Estimates, from a fitted model

# ML-estimated band gap [eV]; ML-estimated static relative permittivity; ML-estimated Debye temperature [K]; ML-estimated bulk modulus [GPa]
Eu1 Ge1 Hg1 S4 = 2.35 12.4 211 41.4
KSb0.94Bi0.06Se2 = 1.31 22.1 164 18.5
Si0.23Ge0.77 = 0.95 14.6 401 80
Cs3Sb1.96Bi0.04Br9 = 2.50 13.1 128 13.1
As1 Cs3 O13 W3 = 3.47 13.3 251 51
As1 Ba1 Ga1 = 0.70 19.9 236 41.2
Ca3Ni2(BrO2)2 = 2.49 9.5 310 56
CsNdGeS4 = 3.29 11.1 198 24.0
Ga11H7 = 1.95 19.9 300 40.1
NiO0.9S0.1 = 2.89 12.8 546 180
Ho2Si0.3Ge0.7SO4 = 3.70 14.1 390 128
La1.95Nd0.05Ga0.33SbS5 = 1.85 23.6 260 53
Cl6 Cs4 I6 Re1 Sn1 = 1.40 7.0 111 11.5
Ge3 Se12 Te2 = 1.48 21.7 182 21.9
Mg2 Mo1 O10 Sb2 = 3.34 14.2 560 154
MnSnO2 = 2.03 16.2 317 61
Al1 F6 Tl1 = 5.80 6.4 308 26.6
Ag1 Ba4 Gd6 Te15 Y1 = 1.20 17.7 181 40.5
Cl2 I1 Tl1 = 2.20 11.0 108 13.8
Pd1 S2 Sr1 = 1.03 16.2 262 51
Ba3 F16 Rb2 Zr2 = 8.08 9.0 260 38.3
LiInGa2Ag2Se6 = 1.88 9.7 204 46.3
F3 O4 Sb1 Sn3 [R3, No. 146] = 3.20 24.4 226 27.9
Ge1 Ru1 Si1 = 0.58 36.7 489 180